Rough figures, taken from calculations and perturbed at random

formula	symmetry	system	functional	remark	result
4H-SiC	P63mc	C on Si's site next to interstitial F	approximate DFT-HSE06	the host may rearrange around C_Si–F_i(+1); C_Si–F_i can rearrange into a lower defect	transition level (-/+) above Ev 2.32 eV
gallium(III) nitride	-	vacancy–Fe complex (V(N)–Fe(Ga))	approximate DFT-HSE06	-	double donor level (+/2+) above Ev 0.1 eV
monoclinic zirconium oxide	-	N–Ge complex (N(O)–Ge(Zr))	approximate DFT-HSE06	-	transition level (3-/-) above Ev 3.72 eV
low quartz (silicon dioxide)	-	K–Sn complex (K(i)–Sn(Si))	approximate DFT-HSE06	the host may rearrange around Sn_Si–K_i(-1)	transition level (-/+) above Ev 4.26 eV